Properties predicted by machine learning for possibly hypothetical materials (not simulated directly).

crystal  symmetry  case  theory  remark  (+1/0) CTL above the VBM [eV]
AgZn3InS5  P1  N on S's site  ML-r²SCAN with HSE06 band edges  further charges may be stable  0.1
sodium monophosphide (NaP)  P2₁2₁2₁  S dopant on a P site  ML-hybrid DFT (HSE06)  further charges may be stable  0.7